# Values estimated by a neural network

When C replacing O (C_O) in Be2Na4K2O5 (P42/mnm, tetragonal) is calculated with ML-DFT-HSE06 (remark: further charges may be stable), the charge-state transition level (0/+) referenced to the VBM is 1.71 eV.
When the Sr self-interstitial (Sr_i) in strontium indate (SrIn2O4) (Pnma, orthorhombic) is calculated with ML-r2SCAN with HSE06 band edges (remark: further charges may be stable), the charge-state transition level (0/+) referenced to the VBM is 3.52 eV.
We ran ML-DFT-HSE06 on a Se antisite on the Ti site (Se_Ti) in Zn5Ti2BaSe9S (P-1, triclinic) (remark: further charges may be stable) and found that its charge-state transition level (0/+) referenced to the VBM is 0.43 eV.
We ran ML-DFT-HSE06 on a Zn antisite on the Se site (Zn_Se) in zinc selenide (ZnSe) (F-43m, cubic) (remark: further charges may be stable) and found that its charge-state transition level (0/+) referenced to the VBM is 1.61 eV.
When an In antisite on the Te site (In_Te) in AlInTe3 (Cm, monoclinic) is calculated with ML-DFT-HSE06 (remark: further charges may be stable), the charge-state transition level (0/+) referenced to the VBM is 0.79 eV.
When O on F's site in MgF2 (P42/mnm) is calculated with ML-DFT-HSE06 (remark: further charges may be stable), the charge-state transition level (0/+) referenced to the VBM is 1.31 eV.
We ran ML-DFT-HSE06 on N replacing O (N_O) in barium orthotitanate (Ba2TiO4) (P21/c, monoclinic) (remark: further charges may be stable) and found that its charge-state transition level (0/+) referenced to the VBM is 2.26 eV.
When C replacing P (C_P) in MgSr2P6 (P21/m, monoclinic) is calculated with ML-DFT-HSE06 (remark: further charges may be stable), the charge-state transition level (0/+) referenced to the VBM is 0.35 eV.
When Br replacing Se (Br_Se) in Al5AgSe8 (F-43m, cubic) is calculated with ML-DFT-HSE06 (remark: further charges may be stable), the charge-state transition level (0/+) referenced to the VBM is 1.50 eV.
We ran ML-r2SCAN+rVV10 with HSE06 band edges on P on S's site in GeSeS3 (C2/c) (remark: further charges may be stable) and found that its charge-state transition level (0/+) referenced to the VBM is 0.58 eV.
When N replacing O (N_O) in lanthanum orthoantimonate (LaSbO4) (P21/c, monoclinic) is calculated with ML-r2SCAN with HSE06 band edges (remark: further charges may be stable), the charge-state transition level (0/+) referenced to the VBM is 1.09 eV.
When a vacant O site (Va_O) in MgBaGeO4 (P63, hexagonal) is calculated with ML-DFT-HSE06 (remark: further charges may be stable), the charge-state transition level (0/+) referenced to the VBM is 2.34 eV.
We ran ML-DFT-HSE06 on F replacing O (F_O) in TaSnO4 (P2/c, monoclinic) (remark: further charges may be stable) and found that its charge-state transition level (0/+) referenced to the VBM is 2.60 eV.
We ran ML-DD-RSH-CAM on O replacing S (O_S) in zincblende magnesium sulfide (remark: further charges may be stable) and found that its charge-state transition level (0/+) referenced to the VBM is 0.80 eV.
When F replacing S (F_S) in epsilon-indium(III) sulfide is calculated with ML-DD-RSH-CAM (remark: further charges may be stable), the charge-state transition level (0/+) referenced to the VBM is 1.59 eV.
We ran ML-r2SCAN+rVV10 with HSE06 band edges on Al replacing Mg (Al_Mg) in MgSr2As2 (Cmc21, orthorhombic) (remark: further charges may be stable) and found that its charge-state transition level (0/+) referenced to the VBM is 1.80 eV.
When Si on Sb's site in SbO(PO4) (P212121) is calculated with ML-r2SCAN with HSE06 band edges (remark: further charges may be stable), the charge-state transition level (0/+) referenced to the VBM is 1.10 eV.
When F replacing S (F_S) in zirconium trisulfide (ZrS3) (P21/m, monoclinic) is calculated with ML-DFT-HSE06 (remark: further charges may be stable), the charge-state transition level (0/+) referenced to the VBM is 1.91 eV.
When the H interstitial (H_i) in double perovskite InBa2SbO6 is calculated with ML-DFT-HSE06 (remark: further charges may be stable), the charge-state transition level (0/+) referenced to the VBM is 2.61 eV.
We ran ML-DFT-HSE06 on Nd replacing Sc (Nd_Sc) in Al7ScN8 (Cm, monoclinic) (remark: further charges may be stable; 4f levels left out) and found that its charge-state transition level (0/+) referenced to the VBM is 0.59 eV.
When F replacing O (F_O) in NpSr3O6 (R-3, rhombohedral) is calculated with ML-r2SCAN with HSE06 band edges (remark: further charges may be stable), the charge-state transition level (0/+) referenced to the VBM is 2.84 eV.
We ran ML-r2SCAN with HSE06 band edges on La replacing Ba (La_Ba) in HfBaN2 (P4/nmm, tetragonal) (remark: further charges may be stable) and found that its charge-state transition level (0/+) referenced to the VBM is 2.26 eV.
We ran ML-DFT-HSE06 on interstitial Po in La2PoO4 (Pnma) (remark: further charges may be stable) and found that its charge-state transition level (0/+) referenced to the VBM is 1.12 eV.
We ran ML-r2SCAN with HSE06 band edges on Zn vacancy in Zn2Ge2AsN3 (C2) (remark: further charges may be stable) and found that its charge-state transition level (0/+) referenced to the VBM is 0.37 eV.
We ran ML-r2SCAN+rVV10 with HSE06 band edges on Sm on Ag's site in AgIn2PSe2 (I-4m2) (remark: further charges may be stable; 4f levels left out) and found that its charge-state transition level (0/+) referenced to the VBM is 0.86 eV.
We ran ML-DFT-HSE06 on a vacant Cd site (Va_Cd) in cadmium tin phosphide (CdSnP2) (I-42d, tetragonal) (remark: further charges may be stable) and found that its charge-state transition level (0/+) referenced to the VBM is 0.54 eV.
We ran ML-r2SCAN with HSE06 band edges on Sb replacing O (Sb_O) in bismuth oxysulfide (Bi2O2S) (Pnnm, orthorhombic) (remark: further charges may be stable) and found that its charge-state transition level (0/+) referenced to the VBM is 1.19 eV.
When Nb replacing Hf (Nb_Hf) in HfPb3O8 (P2/c, monoclinic) is calculated with ML-DD-RSH-CAM (remark: further charges may be stable), the charge-state transition level (0/+) referenced to the VBM is 2.55 eV.
When Y on Se's site in LiYSeS (R3m) is calculated with ML-r2SCAN with HSE06 band edges (remark: further charges may be stable), the charge-state transition level (0/+) referenced to the VBM is 2.30 eV.
We ran ML-DFT-HSE06 on Mn replacing Ca (Mn_Ca) in triclinic CaGe2O5 (remark: further charges may be stable) and found that its charge-state transition level (0/+) referenced to the VBM is 1.52 eV.
When Co replacing vanadium (Co_V) in aluminium vanadate (AlVO4) (I-4, tetragonal) is calculated with ML-DD-RSH-CAM (remark: further charges may be stable), the charge-state transition level (0/+) referenced to the VBM is 2.04 eV.
When interstitial Lu in Lu3AlS6 (Cmc21) is calculated with ML-DFT-HSE06 (remark: further charges may be stable), the charge-state transition level (0/+) referenced to the VBM is 3.08 eV.